At the ML-r2SCAN level, monoclinic Zn$_{11}$RuLa (space group C2/m, #12) shows a reflectance (λ = 450 nm) of 59.3 %.